Estimates, from a fitted model

Table. ML-estimated Young modulus [GPa].
PtTi$_3$C$_2$ is 280
Ti$_3$Si$_{0.6}$Ge$_{0.4}$C$_2$ is 320
O$_3$Pt$_4$Sr is 120
P$_2$Te$_3$ is 44
Ag2S0.92Se0.08 is 27
La$_{0.97}$Gd$_{0.03}$C$_{0.82}$ is 69
PdSnMn (F$\bar{4}$3m, #216) is 73
Ca2As2O7 is 120
Zn$_5$Cu$_6$ is 110
FeC$_3$I$_2$Cl$_{12}$ is 12
Ni$_{1.5}$Rh$_{0.5}$ is 220
AlHf$_3$C is 230
Sr$_3$Si$_2$O$_7$ is 110
Si$_{0.32}$Ge$_{0.68}$ is 130
Na2Se0.95S0.05 is 37